Formula & Symmetry & Case & Theory & IP [eV] \\
\hline
Cs9MgAs8Cl7 & P-42m & (001) surface & ML-r2SCAN+rVV10 & 3.38 \\